Machine-learning estimates for materials that may not exist (not first-principles results)

formula	theory	remark	Ec − EF at the interface [eV]
Sr contact on N-terminated diamond (100)	ML-r²SCAN with HSE06 band edges	this method failed a lab check	3.26